VH₄V₂CO₂F₅ (P2₁/m) by ML-r²SCAN+rVV10 shifted to the HSE06 gap => E_onset (direct absorption, α = 1/μm) 3.05 eV
C₄H₈F₂O₆Ca₂S₂ (C2/c) by ML-r²SCAN+rVV10 => transverse elastic wave velocity vt 2.68 km/s